Estimates from a network trained on simulations.

ML-r2SCAN+rVV10 run on Cd(10-10)/ML PtTe2 contact finished: ideal work of separation (unrelaxed) = 0.52 J/m^2
ML-r2SCAN+rVV10 run on VSe2/ML SnS contact finished: ideal work of separation (unrelaxed) = 0.37 J/m^2
ML-r2SCAN+rVV10 run on Ag(111)/ML GeS contact finished: ideal work of separation (unrelaxed) = 0.81 J/m^2
ML-r2SCAN+rVV10 run on IrO2(110)/ML BiOI contact finished: ideal work of separation (unrelaxed) = 0.72 J/m^2
ML-r2SCAN+rVV10 run on VSe2/ML PtSe2 contact finished: ideal work of separation (unrelaxed) = 0.30 J/m^2
ML-r2SCAN+rVV10 run on monolayer MoSi2N4 on NbC(100) finished: ideal work of separation (unrelaxed) = 0.46 J/m^2
ML-r2SCAN+rVV10 run on monolayer GaS on Pt(110) finished: ideal work of separation (unrelaxed) = 1.27 J/m^2
ML-r2SCAN+rVV10 run on monolayer PtTe2 on WSi2(110) finished: ideal work of separation (unrelaxed) = 1.37 J/m^2
ML-r2SCAN+rVV10 run on ZrSiSe/ML InSe contact finished: ideal work of separation (unrelaxed) = 0.28 J/m^2
ML-r2SCAN+rVV10 run on monolayer MoSSe (Se side down) on Mg(10-10) finished: ideal work of separation (unrelaxed) = 0.53 J/m^2
ML-r2SCAN+rVV10 run on monolayer PbI2 on Tl(10-10) finished: ideal work of separation (unrelaxed) = 0.25 J/m^2
ML-r2SCAN+rVV10 run on monolayer GaSe on Ru(10-11) finished: ideal work of separation (unrelaxed) = 1.23 J/m^2
ML-r2SCAN+rVV10 run on Sb(01-12)/ML GeS contact finished: ideal work of separation (unrelaxed) = 0.40 J/m^2
ML-r2SCAN+rVV10 run on Ru(11-20)/ML phosphorene contact finished: ideal work of separation (unrelaxed) = 6.09 J/m^2
ML-r2SCAN+rVV10 run on monolayer MoTe2 on Ag(111) finished: ideal work of separation (unrelaxed) = 0.78 J/m^2
ML-r2SCAN+rVV10 run on Rh(111)/ML SnSe2 contact finished: ideal work of separation (unrelaxed) = 3.25 J/m^2